Machine-learning estimates, not calculations

Crystal  Functional  Work of separation [J/m²]
hexagonal Ru (0001)/orthorhombic IrGe (011)  ML-predicted r²SCAN+rVV10  3.74